monoclinic CoTi2S4 (C2/m) by ML-r²SCAN -> hydrostatic bulk modulus 83 GPa